Estimated by a model fitted to DFT

{"formula": "AlN", "sg": "P63mc", "case": "Sc migration by the interstitial mechanism, wurtzite, charge +1", "xc": "ML-estimated r2SCAN", "diffusion barrier [eV]": 1.88}
{"formula": "rutile GeO2", "sg": "P4_2/mnm", "case": "migration of the vanadium interstitial, net charge 0", "xc": "surrogate HSE06", "migration barrier [eV]": 1.02}